Learned estimates of DFT results (not first-principles results)

ML-r²SCAN gives GdMnP [Pnma] a bulk modulus (K) of 87 GPa. ML-r²SCAN gives Y2Pd4GaP3 [#115] a bulk modulus (K) of 134 GPa.